Estimates, from a fitted model

# ML-estimated band gap [electron volts]; ML-estimated volume modulus [GPa]
Ho0.9Y0.1Ni0.92Sb: 0.19 98
CrAg(PO3)2: 2.64 70
SrAg2SiTe4: 1.13 33.9
BiSeCl0.91Br0.09: 1.53 29.5
Lu0.06Nd0.94VO4: 3.61 117
K2Mn2InS7: 1.74 25.3
Bi2Al2Ag2Se3Br8: 1.89 20.1
Cs3SBr: 3.65 14.3
NaBr0.3I0.7: 5.67 17.6
Mo0.3Se0.7O3: 3.35 23.4
Sb2PtPb2C2O5: 2.03 45.2
PrTaS4: 1.37 74
Rb2SnAu2S4: 2.80 16.6
Li4.28Al0.72TeO6: 5.03 98
Al1.9Ga0.1O3: 8.28 240
KGeTaSe0.1S4.9: 1.81 26.2
Cs2SnBr0.5Cl5.5: 4.21 10.6
CsLa2AgSe4: 2.02 37.9
SnZnRb2Se3: 2.18 18.6
Tb2CaGa8O16: 4.76 168
Zn0.2Ba1.8InTaO6: 4.16 152
Ca3Ge2N4: 2.73 102
Ag2In0.3Ga0.7AlSe4: 2.09 53
ZnErKTe3: 1.75 23.6